# ML estimates for possibly hypothetical materials

Compound & Symmetry & System & Method & Remark & Result \\
\hline
Ge$_{4}$MnSn$_{3}$O$_{12}$ & Im-3m & - & ML-r²SCAN+U and HSE06 & - & static permittivity 16.1 \\
Ca3Tl4O9 & R-3m & Tl on Ca's site & ML-HSE & further charges may be stable & transition level above valence band (+1/0) 1.73 eV \\
MgAlZnGe & F-43m & - & ML-r²SCAN & - & plasma frequency 8.42 eV \\
KTa0.5Sb0.5O3/Ba0.5Ca0.5SnO3 on CaZrO3(001) & - & - & an ML model of a dielectric-dependent hybrid with spin–orbit coupling & this method failed a lab check & electron barrier from the first layer into the second -1.01 eV \\
cubic CaO(100) deposited on cubic Cu$_{3}$TaS$_{4}$(110) & - & - & ML-r²SCAN+rVV10 with HSE06 band edges & - & valence offset (film less substrate) -0.91 eV \\
Cu (copper) & Fm-3m & dilute Zn impurity & ML-r²SCAN & - & heat of solution from its element -0.26 eV \\
Ba$_{2}$GaGeN & P2$_{1}$/m & potassium substitutional on barium & ML-HSE & further charges may be stable & transition level above valence band (0/-1) 0.00 eV \\
orthorhombic Ru$_{2}$Si(100) grown on cubic CeO$_{2}$(111) & - & - & ML-r²SCAN+rVV10 & this method failed a lab check & work of separation 2.27 J/m² \\
amorphous Sb5Ga5Se62As28 & - & - & ML-HSE & a learned potential made the glass & predicted gap without tail states 1.98 eV \\
AgInSiTe$_{4}$ & I-4 & magnesium substitutional on indium & ML-r²SCAN+rVV10 with HSE06 band edges & further charges may be stable & transition level above valence band (0/-1) 0.05 eV \\
amorphous As-Nb (28 at.% Nb, balance As) & - & - & ML-r²SCAN with HSE06's shift & a learned potential made the glass; this method failed a lab check & predicted Tauc gap 1.79 eV \\
Sr$_{4}$PrSc$_{3}$SeS$_{9}$ & P2$_{1}$/m & - & ML-r²SCAN & - & bulk modulus 62 GPa \\
RuZn15 & P-6m2 & (10-12) surface & ML-r²SCAN & - & work function 4.26 eV \\
β-(Al$_{0.375}$Ga$_{0.625}$)$_{2}$O$_{3}$/β-AlGaO$_{3}$ heterojunction, strained to β-Al$_{0.5}$In$_{0.25}$Ga$_{1.25}$O$_{3}$ (010) & - & - & an ML model of a dielectric-dependent hybrid with spin–orbit coupling & this method failed a lab check & electron barrier from the first layer into the second 0.31 eV \\
amorphous Se-Sb (46 at.% Sb, balance Se) & - & - & ML-r²SCAN+rVV10 & a learned potential made the glass & Young's modulus 20.1 GPa \\
hexagonal La(0001) grown on monoclinic Y$_{2}$GeO$_{5}$(20-1) & - & - & ML-r²SCAN+rVV10 & this method failed a lab check & work of separation 1.65 J/m² \\
Sr$_{2}$ScIn$_{2}$GaO$_{8}$ & P1 & - & ML-r²SCAN & - & electronic permittivity 3.93 \\
NiZn(10-10) & P6$_{3}$/mmc & - & ML-r²SCAN & - & surface energy 1.59 J/m² \\
Ta$_{0.5}$La$_{0.5}$O$_{1.71}$N$_{0.19}$/GaN gate stack & - & - & ML-r²SCAN with hybrid band edges & a learned potential made the glass; this method failed a lab check & electron barrier 1.54 eV \\
ordered Sc$_{2}$CSe$_{0.5}$S$_{0.5}$ & P-6m2 & - & ML-r²SCAN & - & shear modulus 93 GPa \\
La$_{6}$FeAg$_{2}$ & P4$_{2}$/nmc & - & ML-r²SCAN & - & predicted band gap 0.00 eV \\
NaPt2S3 & P-3m1 & - & ML-DD-r²SCANH with spin-orbit coupling & - & predicted band gap 1.91 eV \\
In0.1875Al0.8125As0.8125P0.1875/AlAs0.1875Sb0.8125 on In0.375Al0.625As(001) & - & - & ML-HSE06 with spin–orbit coupling & this method failed a lab check & hole barrier from the first layer into the second -0.83 eV \\
MoCrGa & P63/mmc & - & ML-r²SCAN & - & shear modulus 93 GPa \\
amorphous gallium indium tin zinc oxide (In/(Ga+In+Sn+Zn) = 0.27, Sn/(Ga+In+Sn+Zn) = 0.26, Zn/(Ga+In+Sn+Zn) = 0.12) & - & - & ML-r²SCAN+rVV10 & a learned potential made the glass & formation energy -1.83 eV/atom \\
Y$_{12}$CuAg$_{18}$Pd$_{3}$ & P4/mmm & - & ML-r²SCAN & - & shear modulus 26.3 GPa \\
NaBa$_{3}$SbO$_{6}$(01-12) & R-3c & from the bulk band edges & ML-r²SCAN & - & ionization potential 3.22 eV \\
Zr4ZnAs4PtS16 & P-1 & - & ML-r²SCAN+rVV10 & - & energy of formation -0.96 eV per atom \\
C$_{9}$H$_{12}$O$_{3}$Te & P2$_{1}$ & - & ML-r²SCAN+rVV10 & - & energy of formation -0.25 eV per atom \\
KY$_{6}$ScAl$_{2}$Te$_{14}$ & R-3m & - & ML-r²SCAN & - & electronic permittivity by r2SCAN 6.63 \\
Bi$_{2}$Cu(SO$_{4}$)$_{2}$(TeO$_{3}$)$_{2}$ & P-1 & - & ML-r²SCAN & without LO-TO splitting & top optical phonon 1153 cm⁻¹ \\
MgGeSbP & I2$_{1}$2$_{1}$2$_{1}$ & - & ML-r²SCAN & - & mean lattice thermal conductivity with one isotope of each element at 300 K by the Boltzmann equation in r2SCAN 8.7 W/(m K) \\